Estimated by a model fitted to DFT

monoclinic HfO2 in P21/c, complex of a missing Hf atom and an O atom at an interstitial site by ML-predicted HSE06 (remark: shallow levels aren't counted) => position of the -4/-6 level above the VBM 3.42 eV